These calculated values have been blurred a little, so none is exact.

This section concerns diffusion of interstitial Pd in θ-alumina (C2/m, 2+ charge state), whose upper limit of the migration energy for three-dimensional diffusion in approximate r²SCAN is about 2.44 eV.
We report the approximate HSE metastable charge-state transition level (2+/+) referenced to the VBM for Hf on Al's site next to Hf on Al's site in rhombohedral LaAlO3 (R-3c) as about 4.90 eV.
Here the E_b (B_Ga[0] + Mg_Ga[-] -> (B_Ga–Mg_Ga)[-], energy cost of separating the pair) for a nearest-neighbor B_Ga–Mg_Ga pair in α-gallium nitride is given by approximate r²SCAN as about 0.1 eV.
In the approximate r²SCAN description of a nearest-neighbor N_O–Va_O pair in bixbyite indium oxide, the ΔE relative to the closest pair (lowest found, q = +1, d = 4.13 Å) is 0.43 eV.
